# A fitted model's guesses for real and hypothetical materials (not first-principles results)

the Ba-Cu-In compound BaCuIn6 (P4/mmm) was studied in ML-r²SCAN, where its plasma frequency equals 4.76 eV.

Within ML-r²SCAN, strontium chromium nickel phosphide (Sr2CrNi7P4) (P-62m) is found to have a plasma frequency of 2.28 eV.

Within ML-r²SCAN, the Sr-Mg-Sn-Pd compound Sr4Mg3Sn6Pd7 (I4mm) is found to have a plasma frequency of 4.08 eV.

Within ML-r²SCAN, the La-Y-V-Bi compound La10Y5V3Bi12 (Pm) is found to have a plasma frequency of 1.30 eV.

Within ML-r²SCAN, the Pd-Ag-Zn compound Pd3AgZn4 (Pmmm) is found to have a plasma frequency of 7.20 eV.

the Sr-La-Al compound SrLaAl4 (F-43m) was studied in ML-r²SCAN, where its plasma frequency equals 4.01 eV.

Within ML-r²SCAN, Y5TeS4 (Immm) is found to have a plasma frequency of 5.20 eV.

yttrium tin tantalum nitride (YSn2TaN4) (P-3m1) was studied in ML-r²SCAN+rVV10, where its plasma frequency equals 4.08 eV.